Machine-learning estimates for real and hypothetical materials (not first-principles results):

With ML-r2SCAN+rVV10, we obtain for Pm-3m YMg(110) on R-3m CdCN2(11-20) (remark: this method failed a lab check) a work of separation of 2.26 J/m^2.